These calculated values have been blurred a little, so none is exact

Formula; Space group; System; Theory; Binding energy Eb (positive means attraction) for Si_Hf× + Vac_O•• → (Si_Hf-Vac_O)•• [eV]
HfZrO4; Pc; Si on Hf's site next to a vacancy of O, an ordered alloy; approximate hybrid DFT (HSE06); 1.68